Surrogate-model predictions

Within ML-predicted r²SCAN+rVV10, V(110) bonded to SnO(001) (remark: this method failed a lab check: a work of adhesion's change between two substrates) is found to have a work of interfacial separation per unit area of 1.56 J m⁻².
Sn(100) bonded to polar orthorhombic hafnia-type ZrO₂(100) was studied in ML-predicted r²SCAN+rVV10 (remark: this method failed a lab check: a work of adhesion's change between two substrates), where its work of interfacial separation per unit area equals 0.48 J m⁻².
K(110) bonded to brookite-type TiO₂(001) was studied in ML-predicted r²SCAN+rVV10 (remark: this method failed a lab check: a work of adhesion's change between two substrates), where its work of interfacial separation per unit area equals 1.01 J m⁻².
RbCaF₃(110) on LiO(10-12) was studied in ML-predicted r²SCAN+rVV10, where its interface separation energy equals 1.27 J m⁻².
Pt₂Si(100) on rhombohedral CuAlO₂(01-12) was studied in ML-predicted r²SCAN+rVV10 (remark: this method failed a lab check: work of separation), where its interface separation energy equals 1.07 J m⁻².
ErMg(111) on SrPd₅(10-10) was studied in ML-predicted r²SCAN+rVV10, where its interface separation energy equals 4.15 J m⁻².
P63/m Ti3Se4(10-10) on P6/mmm NbB2(11-20) was studied in ML-predicted r²SCAN+rVV10, where its interface separation energy equals 1.97 J m⁻².
ErAs(100) on TlErS₂(0001) was studied in ML-predicted r²SCAN+rVV10 (remark: this method failed a lab check: work of separation), where its interface separation energy equals 0.29 J m⁻².
Within ML-predicted r²SCAN+rVV10, Fm-3m Ag(110) on Fm-3m VH2(110) is found to have an interface separation energy of 2.23 J m⁻².
Within ML-predicted r²SCAN+rVV10, In₆WO₁₂(0001) on CaGa₂As₂(10-14) is found to have an interface separation energy of 0.9 J m⁻².
Ni₃C(11-23) on YbIn(100) was studied in ML-predicted r²SCAN+rVV10, where its interface separation energy equals 3.04 J m⁻².
LaS(100) on LiTl(110) was studied in ML-predicted r²SCAN+rVV10, where its interface separation energy equals 0.89 J m⁻².